| Compound | Space group | System | Theory | Remark | Acceptor ionization energy (1-/0) [eV] |
|---|---|---|---|---|---|
| sulvanite-type Cu3VSe4 | - | N-on-Se substitution | ML-DFT-HSE06 | further charges may be stable | 0.34 |
| Ga2S3 | Cc, No. 9 | Cr-on-Ga substitution | ML-DFT-HSE06 | further charges may be stable | 1.36 |
| RbTaO3 | C2/m | W on Ta's site | ML-DD-RSH-CAM | further charges may be stable | 5.97 |
| Sr6Y2Al4O15 | C2, No. 5 | Ca-on-Y substitution | ML-r2SCAN with HSE06 band edges | further charges may be stable | 1.31 |
| Bi2O3 | C2/m, No. 12 | O vacancy | ML-DFT-HSE06 | further charges may be stable | 2.52 |
| C17H17NO4Be | C2, No. 5 | N vacancy | ML-DD-RSH-CAM | further charges may be stable | 4.56 |
| Mg4Bi2Se | I4/mmm, No. 139 | Bi-on-Se antisite | ML-DD-RSH-CAM | further charges may be stable | 0.09 |
| Ag2VO2(AsO4) | P-1, No. 2 | Ti-on-vanadium substitution | ML-r2SCAN with HSE06 band edges | further charges may be stable | 1.08 |